Estimates, from a fitted model

Columns: ML-estimated elastic constant c11 [GPa]; ML-estimated Debye temperature [K]; ML-estimated formation enthalpy [eV per atom]; ML-estimated bulk modulus K [GPa]; ML-estimated thermal conductivity [W/(cm K)]
Sc₃Ga: 115, 345, -0.49, 70, 0.087
NaLiCrO₄: 75, 405, -2.0, 41.5, 0.0266
Mn₃Mg₂Zn₆Te₃Se₈: 73, 230, -0.9, 53, 0.0185
Fm-3m CsRbF2: 52, 196, -2.9, 26.8, 0.0092
EuTi₀.₈₈Nb₀.₁₂O₃: 309, 516, -3.4, 180, 0.0305
AsH₃I₆: 15.9, 112, -0.11, 8.6, 0.0076
Na₃Nb₃Al₄O₁₅: 229, 594, -3.0, 128, 0.0268
LiN: 102, 576, -0.33, 47.1, 0.265
Ba6Zr5S16: 124, 286, -2.1, 72, 0.0113
BaCd₀.₀₇Ta₀.₉₃O₃: 303, 398, -3.2, 165, 0.243
Ta₀.₈₅Nb₀.₁₅N₀.₈₁O₀.₁₃: 561, 422, -1.3, 302, 0.161
NdPt₂B₂C: 305, 356, -0.64, 214, 0.133
MnGe₂: 170, 390, -0.07, 93, 0.106
Cs₂ScAgI₆: 28.6, 116, -1.4, 15.9, 0.00365
Ca₅P₃BrO₁₂: 139, 510, -3.2, 90, 0.0192
Sb₀.₂₅P₀.₇₅AsO₄: 73, 314, -1.9, 34.7, 0.0201
Al2Lu3Mn3Si: 155, 318, -0.49, 88, 0.0279
SiCr₂: 321, 678, -0.28, 170, 0.095
KLuO₂: 217, 391, -3.1, 91, 0.058
Mo₃Sb₅.₇₈Te₁.₂₂: 178, 276, -0.16, 112, 0.0382
Zn₄N: 148, 288, 0.09, 82, 0.196
NaBr₀.₉F₀.₁: 42.4, 231, -1.9, 22.2, 0.0187
Mg₀.₉₉Mn₀.₀₁O₂H₂: 159, 576, -1.9, 40.8, 0.157
AlCr: 202, 543, -0.16, 124, 0.209
Ni0.95Co0.05: 268, 470, -0.01, 191, 1.26
Ti₀.₉₇Hf₀.₀₃C₀.₉₁: 507, 894, -1.0, 240, 0.374
Ho₃Al₂Ni₂: 130, 285, -0.55, 80, 0.150
Mg₃InCu₂: 103, 313, -0.13, 63, 0.69
Ca₀.₉₅Sr₀.₀₅TiNi₂O₆: 285, 549, -2.3, 177, 0.0319
Ni5Si3: 278, 462, -0.49, 189, 0.207
F₁₄Sr₃Zr₂: 109, 343, -4.1, 59, 0.0175
Ni0.39Ga0.61: 215, 402, -0.42, 132, 0.68